Learned estimates of DFT results:

Calculations on amorphous Hf0.77Ba0.12La0.11O1.82 with ML-r2SCAN+rVV10 (remark: a learned potential made the glass) yield a formation energy of -3.71 eV/atom.
With ML-DFT (r2SCAN), we obtain for a solid solution of magnesium in copper at a temperature of 600 K a free energy of segregation to grain boundaries of -0.46 eV.
With ML-DFT (r2SCAN), we obtain for ordered Bi2Te2.5S0.5 (R-3m, No. 166) a bulk modulus of 22.5 GPa.
With ML-DFT (r2SCAN), we obtain for LiRbHf6O13 (P1, No. 1) (temperature: 300) a mean lattice thermal conductivity with one isotope of each element at 300 K by the Boltzmann equation in r2SCAN of 4.1 W/(m K).